# ML estimates for known or invented materials

[ML-r2SCAN] RbLaF4 (C2, No. 5): hole effective mass = 10 m₀
[ML-r2SCAN] MgIn on H-terminated diamond(111): interfacial energy = -0.5 J/m^2
[ML-HSE06 + spin-orbit coupling] Ge0.3125Si0.6875–Sn0.03125Ge0.96875 heterointerface, (001) orientation, at the in-plane lattice constant of Si0.75Ge0.25 (remark: this method failed a lab check): Ev(Si0.6875Ge0.3125) - Ev(Ge0.96875Sn0.03125) = -0.8 eV
[ML-r2SCAN] amorphous P77B17Zr6 (remark: a learned potential made the glass; the modulus is about 15% above a fully relaxed glass's): Young's modulus = 70 GPa
[ML-r2SCAN] NaHfTi2Ta4Bi2(001) (P4/mmm, No. 123): work function φ = 2.1 eV
[ML-RPBE] Sc3CoPd2 (P4/mmm), (103) surface: DFT-RPBE adsorption energy E_ads of H = -0.7 eV
[ML-r2SCAN] BaAl2O4 (P2_1/c, No. 14): hole effective mass = 12 m₀
[ML-r²SCAN+rVV10] cubic FeNi3 (100) on top of cubic MgS (100) (remark: this method failed a lab check): work of interfacial separation = 1.5 J/m^2
[ML-r²SCAN+rVV10] Cs2MgCl4 (I4/mmm, No. 139): electron effective mass m* = 0.4 m₀
[ML-r2SCAN] Ta2AlC on β-Ga2O3(001): interfacial energy = -1.0 J/m^2
[ML-r²SCAN+rVV10] C18H14Cl2OGe (P-1, No. 2): hole effective mass = 10 m₀
[ML-r2SCAN] K2FeGeO4 (C222_1, No. 20), Fe/K site exchange, charge: 0: close anti-site pair energy = 2.7 eV